At the ML-r²SCAN shifted to the HSE06 gap level, orthorhombic Ca3Mg11Ni6H28 in Pbcm, no. 57 shows a linear absorption coefficient (direct transitions, 589 nm) of 0.0 per μm.

According to ML-r²SCAN shifted to the HSE06 gap, Bi4ZnSi3O13 in P63 has a linear absorption coefficient (direct transitions, 589 nm) of 0.0 per μm.

According to ML-r²SCAN+rVV10 shifted to the HSE06 gap, C22H16Mo2N6O8 in P21 has a linear absorption coefficient (direct transitions, 589 nm) of 0.0 per μm.

According to ML-r²SCAN shifted to the HSE06 gap, cubic ZnF2 in Pa-3, no. 205 has a linear absorption coefficient (direct transitions, 589 nm) of 0.0 per μm.

At the ML-r²SCAN shifted to the HSE06 gap level, orthorhombic perovskite ScYO3 shows a linear absorption coefficient (direct transitions, 589 nm) of 0.0 per μm.

At the ML-r²SCAN shifted to the HSE06 gap level, tetragonal SrMg2Sn2O7 in I4/mmm, no. 139 shows a linear absorption coefficient (direct transitions, 589 nm) of 0.0 per μm.

According to ML-r²SCAN+rVV10 shifted to the HSE06 gap, rhombohedral SnRb2Cu3As2 in R-3m, no. 166 has a linear absorption coefficient (direct transitions, 589 nm) of 17.9 per μm.

According to ML-r²SCAN shifted to the HSE06 gap, monoclinic Mg3TaO5 in Cm, no. 8 has a linear absorption coefficient (direct transitions, 589 nm) of 3.6 per μm.

At the ML-r²SCAN shifted to the HSE06 gap level, rhombohedral K3LaTe3 in R-3, no. 148 shows a linear absorption coefficient (direct transitions, 589 nm) of 0.0 per μm.

According to ML-r²SCAN+rVV10 shifted to the HSE06 gap, triclinic C9H24Br2N2O in P-1, no. 2 has a linear absorption coefficient (direct transitions, 589 nm) of 0.0 per μm.

According to ML-r²SCAN shifted to the HSE06 gap, tetragonal Mg4ScTiAl2N7 in I-4, no. 82 has a linear absorption coefficient (direct transitions, 589 nm) of 0.0 per μm.

According to ML-r²SCAN+rVV10 shifted to the HSE06 gap, LaHCl2 in P63/mmc has a linear absorption coefficient (direct transitions, 589 nm) of 0.0 per μm.